Learned estimates of DFT results for possibly hypothetical materials

Compound; Symmetry; Case; Theory; Remark; Result
Na2ZnPtO4; P2/c; -; ML-r2SCAN; -; effective mass of holes 2.70 m_e
amorphous Al41Hf32Si17Nb10 oxide; -; -; ML-r²SCAN with HSE06's shift; "a learned potential made the glass; this method failed a lab check"; predicted Tauc optical gap 4.59 eV
AlGaN2 (10-10) with a zirconium digermanide overlayer; -; -; ML-r2SCAN; -; specific interface energy γ_i 0.94 J/m²
Ce2CuGe2; C2/m; -; ML-r2SCAN; -; shear modulus G 45.8 GPa
RhSc on amorphous ZrO2; -; -; ML-r2SCAN; "a learned potential made the glass; this method failed a lab check"; effective gate work function φ_m,eff 3.72 eV
molybdenum sulfoselenide; R3m; neutral vacant Se site, Se-rich limit; ML-r²SCAN+rVV10; -; E_f 2.83 eV
LiSmP2S7; P21/c; -; ML-r2SCAN; -; m_e* 2.48 m_e
titanium diselenide/ML MoSSe (S side down) junction; -; -; ML-r²SCAN+rVV10; -; ideal work of separation (unrelaxed) 0.28 J/m²